| compound | method | remark | φ_Bn [eV] |
|---|---|---|---|
| single-layer antimonene in contact with Fe(100) | ML-r²SCAN+rVV10 with HSE06 band edges | this method failed a lab check | 0.95 |
| single-layer WSi2N4 in contact with Ru(11-20) | ML-r²SCAN+rVV10 with HSE06 band edges | this method failed a lab check | 0.57 |
| single-layer MoSe2 in contact with Ti(0001) | ML-r²SCAN+rVV10 with HSE06 band edges | this method failed a lab check | 0.78 |
| single-layer PbI2 in contact with Tl(0001) | ML-r²SCAN+rVV10 with HSE06 band edges | this method failed a lab check | -0.43 |
| single-layer MoTe2 in contact with TiS2 | ML-r²SCAN+rVV10 with HSE06 band edges | this method failed a lab check | 1.42 |
| single-layer α-In2Se3 (octahedral In down) in contact with Cu(111) | ML-r²SCAN+rVV10 with HSE06 band edges | this method failed a lab check | -0.49 |
| monolayer ZrS3 on Zn(10-10) | ML-r²SCAN+rVV10 with HSE06 band edges | this method failed a lab check | 0.10 |
| single-layer ZrNCl in contact with Ti(0001) | ML-r²SCAN+rVV10 with HSE06 band edges | this method failed a lab check | -0.23 |
| single-layer ZrNCl in contact with Cu3Au(111) | ML-r²SCAN+rVV10 with HSE06 band edges | this method failed a lab check | 0.23 |
| single-layer GeS in contact with 1T-TaSe2 | ML-r²SCAN+rVV10 with HSE06 band edges | this method failed a lab check | 1.81 |
| single-layer GaSe in contact with PtTe | ML-r²SCAN+rVV10 with HSE06 band edges | this method failed a lab check | 1.36 |
| monolayer MoTe2 on 1T-TaS2 | ML-r²SCAN+rVV10 with HSE06 band edges | this method failed a lab check | 1.16 |
| single-layer α-In2Se3 (octahedral In down) in contact with NiSi2(111) | ML-r²SCAN+rVV10 with HSE06 band edges | this method failed a lab check | -0.44 |
| single-layer SnSe2 in contact with In(001) | ML-r²SCAN+rVV10 with HSE06 band edges | this method failed a lab check | 0.05 |
| single-layer SnS in contact with Nb2CS2 | ML-r²SCAN+rVV10 with HSE06 band edges | this method failed a lab check | 1.90 |
| single-layer GeS in contact with Mg(0001) | ML-r²SCAN+rVV10 with HSE06 band edges | this method failed a lab check | 0.69 |
| single-layer PbI2 in contact with NiTe2 | ML-r²SCAN+rVV10 with HSE06 band edges | this method failed a lab check | 0.36 |
| monolayer α-In2Se3 (octahedral In down) on Al(100) | ML-r²SCAN+rVV10 with HSE06 band edges | this method failed a lab check | -0.01 |
| monolayer GaSe on Ni(110) | ML-r²SCAN+rVV10 with HSE06 band edges | this method failed a lab check | 0.87 |
| single-layer PbI2 in contact with NiSi2(110) | ML-r²SCAN+rVV10 with HSE06 band edges | this method failed a lab check | 0.31 |
| single-layer Bi2Te3 in contact with TiS2 | ML-r²SCAN+rVV10 with HSE06 band edges | this method failed a lab check | 0.45 |
| single-layer GeSe in contact with Sb(01-12) | ML-r²SCAN+rVV10 with HSE06 band edges | this method failed a lab check | 1.02 |
| single-layer TiS3 in contact with Ru(10-10) | ML-r²SCAN+rVV10 with HSE06 band edges | this method failed a lab check | 0.05 |
| monolayer WSSe (S side down) on PtTe2 | ML-r²SCAN+rVV10 with HSE06 band edges | this method failed a lab check | 0.44 |